Estimated by a model fitted to DFT

Q: What does ML-estimated r²SCAN+rVV10 give for P63/mmc Tb(0001) on R-3m Ti8C5(0001)?
A: The work of separation is 3.6 J m-2.

Task: estimate the ML-estimated r²SCAN+rVV10 result for P4/mmm TaRu(111) on I4/mmm NbPd3(112).
Answer: work of separation 4.2 J m-2

Task: estimate the ML-estimated r²SCAN+rVV10 result for Pnma CaTiO3(100) on Cc Ga2Se3(010).
Answer: work of separation 1 J m-2

Task: estimate the ML-estimated r²SCAN+rVV10 result for platinum silicide (101) deposited on Li2CeP2(0001) (remark: this method failed a lab check: work of separation).
Answer: work of separation 1.2 J m-2

Q: What does ML-estimated r²SCAN+rVV10 give for nickel monoboride (110) deposited on Y6WO12(10-11) (remark: this method failed a lab check: work of separation)?
A: The work of separation is 1.5 J m-2.

Task: estimate the ML-estimated r²SCAN+rVV10 result for P-3m1 Ni2In3(10-10) on P-3m1 Ti2O(0001).
Answer: work of separation 3.9 J m-2

Q: What does ML-estimated r²SCAN+rVV10 give for barium magnesium tungstate (110) deposited on titanium nickel tin (110)?
A: The work of separation is 1.6 J m-2.

Q: What does ML-estimated r²SCAN+rVV10 give for P-6m2 WC(11-20) on Pmmn Ag3Sn(001)?
A: The work of separation is 2.5 J m-2.

Task: estimate the ML-estimated r²SCAN+rVV10 result for Mo3B2(110) deposited on tantalum(100).
Answer: work of separation 5.9 J m-2

Q: What does ML-estimated r²SCAN+rVV10 give for ThNi2(10-11) deposited on lanthanum chromite (100) (remark: this method failed a lab check: work of separation)?
A: The work of separation is 2.1 J m-2.

Task: estimate the ML-estimated r²SCAN+rVV10 result for V2B3(111) deposited on TiAlN2(001) [rock salt (100)].
Answer: work of separation 3.2 J m-2

Q: What does ML-estimated r²SCAN+rVV10 give for P-3m1 Pd3P2S8(0001) on Fm-3m CdF2(111)?
A: The work of separation is 0.1 J m-2.

Q: What does ML-estimated r²SCAN+rVV10 give for a potassium(110) coating on sodium tantalate (010) (remark: this method failed a lab check: a work of adhesion's change between two substrates)?
A: The work of separation is 0.7 J m-2.

Q: What does ML-estimated r²SCAN+rVV10 give for InGaN2(010) [wurtzite (10-10)] deposited on potassium iodide (100)?
A: The work of separation is 0.4 J m-2.

Task: estimate the ML-estimated r²SCAN+rVV10 result for tetragonal yttrium disilicide (101) deposited on ditantalum boride (101).
Answer: work of separation 4.2 J m-2

Q: What does ML-estimated r²SCAN+rVV10 give for hexagonal niobium nitride (10-11) deposited on titanium diantimonide (110)?
A: The work of separation is 2.5 J m-2.

Q: What does ML-estimated r²SCAN+rVV10 give for yttrium dihydride (111) deposited on ErMg(100)?
A: The work of separation is 1.6 J m-2.

Q: What does ML-estimated r²SCAN+rVV10 give for calcium sulfate (010) deposited on lithium hydroxide (001)?
A: The work of separation is 0.3 J m-2.

Q: What does ML-estimated r²SCAN+rVV10 give for Zr3O(0001) deposited on nickel antimonide (10-10)?
A: The work of separation is 3 J m-2.

Task: estimate the ML-estimated r²SCAN+rVV10 result for zirconium silicon sulfide (001) deposited on niobium disilicide (10-11).
Answer: work of separation 1.3 J m-2

Task: estimate the ML-estimated r²SCAN+rVV10 result for SrPd5(0001) deposited on hexagonal niobium nitride (10-10).
Answer: work of separation 2.3 J m-2

Q: What does ML-estimated r²SCAN+rVV10 give for LaRh(010) deposited on TlAgTe(100) (remark: this method failed a lab check: work of separation)?
A: The work of separation is 1.3 J m-2.

Q: What does ML-estimated r²SCAN+rVV10 give for tantalum phosphide (001) deposited on dihafnium silicide (101)?
A: The work of separation is 4.7 J m-2.

Q: What does ML-estimated r²SCAN+rVV10 give for a platinum(111) coating on Mo-ended trimolybdenum silicide (110) (remark: this method has passed no lab check, and failed one on pairs that react)?
A: The work of separation is 5 J m-2.